Every entry in this file is a machine-learned estimate of what the listed functional would return, not a calculated or measured result. Some random noise has been added.

For the total vacancy-dopant binding energy of a vacant site bordered by two S and one Te in substitutional positions in diamond-cubic Ge (remark: all defects neutral), estimated HSE06 hybrid DFT yields about 7.1 eV.
In estimated HSE06 hybrid DFT, the neutral-interstitial binding energy associated with a dopant-vacancy complex of composition As4V in Si with interstitial zirconium attached is 1.3 eV.
Method: estimated r2SCAN meta-GGA; property: minimum segregation energy (interface minus semiconductor interior, at the most favourable site); structure: an interstitial tungsten atom at the interface that Si(100) forms with Pt₂Sn₃ (remark: an idealized interface); value: -2.3 eV.
Using estimated r2SCAN meta-GGA, we find that the segregation energy (best interface site versus semiconductor bulk, negative values favour pile-up) for an interface between SnO₂ and Si(100) containing the tellurium-on-Si substitution (remark: an idealized interface; a learned potential made the glass) is -1.4 eV.
Note that the estimated r2SCAN meta-GGA segregation energy per atom (most stable interface position minus a position inside the semiconductor) for one molybdenum atom in an interstitial position at an interface site in the Eu/Si(100) stack (remark: an idealized interface) is -5.80 eV.
The estimated HSE06 hybrid DFT binding energy (positive if they attract) (between neutral defects) for Zr on Sc's site next to interstitial vanadium in cubic Sc2O3 (Ia-3) is 0.6 eV.
For the pairing energy for neutral defects (positive means attraction) of a chromium substitutional on titanium neighboring a titanium vacancy defect in rutile (titanium dioxide), estimated HSE06 hybrid DFT yields 2.1 eV.
For a nearest-neighbor Alᵢ–Ga_Ca pair in fluorite calcium difluoride, the pair binding energy for neutral defects (energy released on pairing) at the estimated HSE06 hybrid DFT level of theory is 2.3 eV.
Question: For the Cl_i–Na_i center in GaP (gallium phosphide), what is the binding energy (neutral pair from neutral constituents, positive means attraction) in estimated HSE06 hybrid DFT? Answer: 1.50 eV.
Modelling one platinum atom in an interstitial position at the boundary between Si(100) and a film of Hf₂Cu (remark: an idealized interface) with estimated r2SCAN meta-GGA, one finds that the bulk-to-interface segregation energy is about -3.1 eV.
This section concerns the Mn_i defect at the buried interface of WGe₂ (MoSi2 type)-covered Si(110) (remark: an idealized interface), whose minimum segregation energy (interface minus semiconductor interior, at the most favourable site) in estimated r2SCAN meta-GGA is -1.2 eV.
Within the estimated HSE06 hybrid DFT approximation, the pair binding energy (neutral defects, energy cost of separating the pair) for the complex formed by a Ru interstitial and a Ta interstitial (Ruᵢ–Taᵢ) in zinc blende AlAs (F-43m) takes the value 1.5 eV.
The table lists the estimated HSE06 hybrid DFT pair binding energy (isolated defects minus complex) for neutral pair from neutral constituents for substitutional S on the C site complexed with substitutional Ta on the Si site in zinc-blende SiC as 0.6 eV.
Method: estimated HSE06 hybrid DFT; property: binding energy of the complex (energy cost of separating the pair) for neutral defects; structure: the complex formed by substitutional yttrium and substitutional zinc (Y<sub>Ge</sub>–Zn<sub>Ge</sub>) in diamond-cubic Ge; value: 1.32 eV.
Note that the estimated r2SCAN meta-GGA work of adhesion (energy per area to part the interface into relaxed surfaces, leaving the impurity where the energy is lower) for Co(0001) on ScPO₄(100) with 6.6 chlorine atoms per square nanometre where the two meet (remark: not checked against measurements) is about 0.2 J m⁻².
Next is a film of Tl(0001) on TaSi₂(101̄1) with an amount of sulfur equivalent to 1/3 ML at the interface (remark: not checked against measurements), where estimated r2SCAN meta-GGA puts the work of separation (relaxed separated slabs minus the joined interface, per unit area, with the impurity on its preferred side) at 0.7 J m⁻².
Here the relaxed separation work (lower of the values for leaving the impurity on the film or on the substrate) for a layer of Li(110) on a substrate of ZnO(101̄0) with hydrogen impurities at 5.0e14 cm⁻² sandwiched between them (remark: this method failed a lab check: a work of adhesion's change between two substrates) is given by estimated r2SCAN+rVV10 as 1.8 J m⁻².
